Predictions of a model fitted to DFT for known or invented materials.

Calculations on Ge21S72Se7 glass with ML-r²SCAN+D3 (remark: a learned potential made the glass) yield an energy of formation of -0.1 eV per atom.